Every entry in this file is a machine-learned estimate of what the listed functional would return, not a calculated or measured result. Some random noise has been added.

Estimated segregation energy (energy change on moving the dopant from inside the semiconductor to its most stable interface site) for Pt at an interstitial site at the interface that Si(111) forms with ZrCu5 (remark: an idealized interface) (ML-predicted r²SCAN): about -3.0 eV.
We report the ML-predicted r²SCAN dopant segregation energy (positive if the dopant prefers the semiconductor interior to every interface site) for an interface between Na and Ge(111) containing substitutional Be (remark: an idealized interface) as -0.51 eV.
Checked the ML-predicted r²SCAN dopant segregation energy for the Cl interstitial at the Ge(100) face beneath a layer of VIr3 (relaxed from COD 1538096) (remark: an idealized interface) and got -1.6 eV.
Density functional theory with ML-predicted r²SCAN puts the minimum segregation energy (interface minus semiconductor interior, at the most favourable site) for a single H interstitial sitting between the Y2Au film and the Ge(100) surface (remark: an idealized interface) at -2.0 eV.
In this work, the segregation energy (best interface site versus semiconductor bulk, negative values favour pile-up) for a single S atom replacing Si at the Pt2Ga3/Si(111) interface (remark: an idealized interface) at the ML-predicted r²SCAN level is -1.7 eV.
The ML-predicted r²SCAN value of the solute segregation energy (energy with the dopant at its preferred interface site less that with it in the semiconductor) for Sn occupying one Si site placed at the Au-on-Si(111) interface (remark: an idealized interface) is -0.80 eV.
Entry for a single Sb atom replacing Si at the Si(110) face beneath a layer of GdSi2 (remark: an idealized interface): ML-predicted r²SCAN segregation energy (dopant energy at the best interface site minus that inside the semiconductor) = about -1.1 eV.
Result for substitutional N on the Si site at the buried interface of Y3Si5-covered SiGe(100) (remark: an idealized interface), ML-predicted r²SCAN level, segregation energy (energy change on moving the dopant from inside the semiconductor to its most stable interface site): about -2.2 eV.
Entry for Te on the Ge sublattice at the buried interface of Ti (hcp)-covered Ge(110) (remark: an idealized interface): ML-predicted r²SCAN best-site segregation energy = -2.3 eV.
System: the PtSn4/Si(110) interface with Zn at an interstitial site (remark: an idealized interface); functional: ML-predicted r²SCAN; segregation energy (final minus initial energy as the dopant leaves the semiconductor interior for the best interface site): -1.9 eV.
Density functional theory with ML-predicted r²SCAN puts the energy of segregation (dopant at the optimal interface site minus dopant in the semiconductor) for substitutional P on the Ge site placed at the Pt3Si-on-Ge(111) interface (remark: an idealized interface) at about -1.0 eV.
System: a single Cu interstitial placed at the ScPt (relaxed from COD 1523662)-on-SiGe(100) interface (remark: an idealized interface); functional: ML-predicted r²SCAN; segregation energy (final minus initial energy as the dopant leaves the semiconductor interior for the best interface site): about -1.8 eV.
We consider the Co_i defect at the boundary between Ge(111) and a film of PdGe (MnP type) (remark: an idealized interface), for which the ML-predicted r²SCAN segregation energy (negative when the best interface site is more stable than a site inside the semiconductor) is -2.84 eV.
For the B_Si substitutional defect at the junction of Re (hcp) and SiGe(100) (remark: an idealized interface), ML-predicted r²SCAN gives the segregation energy (minimum dopant energy over interface sites minus its energy within the semiconductor) as -1.56 eV.
Estimated best-site segregation energy (interface minus semiconductor interior) for Al at a site normally held by Si at the junction of TaSn2 (relaxed from COD 1527604) and SiGe(100) (remark: an idealized interface) (ML-predicted r²SCAN): -1.0 eV.
In this work, the interfacial segregation energy (energy at the preferred interface site, taking the semiconductor interior as zero) for Sr5Ge3 (relaxed from COD 8101451) on Si(110) with substitutional P on the Si site at the interface (remark: an idealized interface) at the ML-predicted r²SCAN level is about -2.01 eV.
